Approximate values: calculated results with some random noise added.

As for Be interstitial migration in rutile GeO2 (P4_2/mnm, +2 charge state), the migration barrier height along [0 0 1] with approximate HSE06 hybrid DFT comes out at about 0.43 eV.
With approximate HSE06 hybrid DFT, the E_mig for 3D diffusion for Zr interstitial migration in zincblende ZnSe (F-43m, +2 charge state, unpaired electrons: 2) (remark: The search reached its limit of time before it had tried every likely hop, so a lower path is likelier than usual; If the spin changes on the way, to 0 unpaired electrons, the barrier in r2SCAN could be as low as 0.74 eV; If the spin changes on the way, to 0 unpaired electrons, the barrier in HSE06 could be as low as 0.90 eV) is 1.86 eV.
The approximate r2SCAN meta-GGA value of the energy barrier for migration within the (0 0 1) plane for Ge migration by the vacancy mechanism in Ti (P63/mmc, hcp, on Ti's site, paired with a vacancy of Ti) is about 1.3 eV.
The energy barrier for migration within the (0 0 1) plane that approximate r2SCAN meta-GGA assigns to B interstitial migration in wurtzite GaN (P6_3mc, +1 charge state) is 1.2 eV.
Next is Sc migration by the vacancy mechanism in HfO2 (P21/c, monoclinic, on Hf's site, paired with a vacancy of Hf, charge -5) (remark: The guest and the vacancy have formal charges of one sign, so they may repel, and be kept together only by the definition), where approximate r2SCAN meta-GGA puts the migration barrier height along [0 0 1] at about 2.2 eV.
Within the approximate HSE06 hybrid DFT approximation, the E_mig for 3D diffusion for Li interstitial migration in 3C-SiC (F-43m, +1 charge state) takes the value about 1.81 eV.
For Co migration by the interstitial mechanism in InP (F-43m, zinc-blende, charge +1, unpaired electrons: 2) (remark: The search reached its limit of time before it had tried every likely hop, so a lower path is likelier than usual), approximate HSE06 hybrid DFT gives the E_mig for 3D diffusion as 0.57 eV.
Property: migration barrier height along [0 0 1]; system: Ta migration by the vacancy mechanism in HfO2 (Pca21, polar orthorhombic, on Hf's site, paired with a vacancy of Hf, charge -3); approximate r2SCAN meta-GGA value: 2.58 eV.
Based on approximate HSE06 hybrid DFT, the migration barrier height along [0 0 1] for the F–vacancy pair moving on the O sublattice in polar orthorhombic HfO2 (Pca2_1, +3 charge state) (remark: The guest and the vacancy have formal charges of one sign, so they may repel, and be kept together only by the definition) is estimated at about 0.68 eV.
Note on Cr interstitial migration in wurtzite AlN (P6_3mc, neutral) (remark: At the highest saddle the closed shell isn't the lowest electronic state; If the spin changes on the way, to 4 unpaired electrons, the barrier in r2SCAN could be as low as 1.31 eV; If the spin changes on the way, to 4 unpaired electrons, the barrier in HSE06 could be as low as 1.23 eV; If the spin changes on the way, to 2 unpaired electrons, the barrier in r2SCAN in the smaller cell could be as low as 1.58 eV): energy barrier for migration within the (0 0 1) plane with approximate r2SCAN meta-GGA is 2.93 eV.
Approximate r2SCAN meta-GGA | Ta interstitial migration in wurtzite BeO (P6_3mc, +2 charge state, unpaired electrons: 1) | energy barrier for migration within the (0 0 1) plane | about 1.48 eV
Modelling La interstitial migration in θ-Al2O3 (C2/m, +3 charge state) with approximate r2SCAN meta-GGA, one finds that the migration barrier height along [0 1 0] is about 1.61 eV.
Q: What is the approximate r2SCAN meta-GGA E_mig for 3D diffusion for the Be–vacancy pair moving on the Ga sublattice in zincblende GaAs (F-43m, -4 charge state) (remark: The guest and the vacancy have formal charges of one sign, so they may repel, and be kept together only by the definition)? A: about 2.22 eV.
At the approximate r2SCAN meta-GGA level, the energy barrier for migration within the (0 0 1) plane for In interstitial migration in wurtzite AlN (P6_3mc, +3 charge state) (remark: r2SCAN's barrier changed by +0.38 eV from the smaller supercell to the larger, so it may not be converged in the cell's size; In r2SCAN a form with the displaced host atom further from the guest, or the host further rearranged, lies up to 0.3 eV below the lowest compact form) is 2.0 eV.
